crystal, space group, theory, plasma frequency [eV]
tetragonal Au4La2Rb, "I4/mmm, tetragonal", ML-DFT-r2SCAN, 3.41